Output of a DFT surrogate for known or invented materials

We ran ML-r2SCAN+rVV10 on tantalum(110) bonded to bismite-structured bismuth oxide (010) (remark: this method failed a lab check) and found that its separation work is 3.09 J/m^2.

We ran ML-DFT-r2SCAN on the (101) surface of TlCaBr3 (Pnma) and found that its E_surf is 0.20 J/m^2.

We ran ML-HSE06 with spin–orbit coupling on the junction between aluminum antimonide and Al0.5In0.5P (substrate: GaAs(001)) (remark: this method failed a lab check) and found that its valence band step from In0.5Al0.5P to AlSb is 1.45 eV.

We ran ML-r2SCAN+rVV10 with HSE06 band edges on a ruthenium(10-10) [P63/mmc] contact on yttrium disilicate (110) [C2/m] (remark: this method failed a lab check) and found that its electron barrier height is 2.41 eV.

When the (401) surface of Mg6Ir5In (Cmmm) is calculated with ML-DFT (LDA), the E_surf is 1.70 J/m^2.

When sulfur-site iodine in RuSeS (Pbcm, orthorhombic) (at the chemical potential limit most favorable to the defect) is calculated with ML-r2SCAN with HSE06 band edges (remark: further charges may be stable), the defect formation energy with E_F halfway between the VBM and CBM is 2.36 eV.

When a-Te26.1Nb3.3Ga3Al1O66.6 is calculated with ML-r2SCAN+rVV10 (remark: a learned potential made the glass), the formation energy relative to the pure elements is -1.42 eV atom⁻¹.

When rubidium lithium fluoride (Rb3Li2F5) (I4/mmm, tetragonal) is calculated with ML-r2SCANh (remark: without LO-TO splitting), the highest optical phonon frequency at Γ is 485 cm-1.

We ran ML-DFT-r2SCAN on the (0001) surface plane of intermetallic MnCu (R-3m, rhombohedral) and found that its DFT-r2SCAN adsorption energy of atomic hydrogen is -0.40 eV.

When the (100) surface plane of calcium magnesium copper arsenide (Ca2MgCu3As4) (P-4m2, tetragonal) is calculated with ML-DFT-r2SCAN, the work function φ is 3.99 eV.

When Cd3O2BrCl (P213, cubic) is calculated with ML-DFT-HSE06, the estimated E_gap is 2.48 eV.

We ran ML-r2SCAN+rVV10 on Hf2(N2H6)F8·2H2O (P-1, triclinic) and found that its enthalpy of formation is -2.14 eV atom⁻¹.

When Ca on Be's site in BeCO3 (R-3c) is calculated with ML-r2SCAN with HSE06 band edges (remark: further charges may be stable), the (0/+) CTL above the VBM is 1.09 eV.

When iridium tin fluoride (Ir2SnF8) (C2/m, monoclinic) is calculated with ML-r2SCAN+rVV10, the hole effective mass m_p* is 4.4 m_0.

When the (10-11) surface of BaZnO2 (R3) (from the bulk band edges) is calculated with ML-DFT-HSE06, the ionization potential (IP) is 4.71 eV.

We ran an ML model of a dielectric-dependent hybrid with spin–orbit coupling on the junction between barium titanate and Ba0.5Pb0.5Hf0.5Ti0.5O3 (substrate: Sr0.5Pb0.5Hf0.75Sn0.25O3(001)) (remark: this method failed a lab check) and found that its conduction band step from BaTiO3 to Ba0.5Pb0.5Hf0.5Ti0.5O3 is 0.74 eV.